Rough figures, taken from calculations and perturbed at random

{"compound": "HfO2", "space_group": "Pca2_1", "system": "complex of substitutional La on the Hf site and substitutional Ta on the Hf site", "method": "approximate DFT-HSE06", "remark": "some electrons of La_Hf–Ta_Hf(-4) may be the host's own; La_Hf–Ta_Hf(-4) may not be converged; some electrons of La_Hf–Ta_Hf(-5) may be the host's own; La_Hf–Ta_Hf(-5) may not be converged", "transition level above valence band (-4/-5) [eV]": 5.5}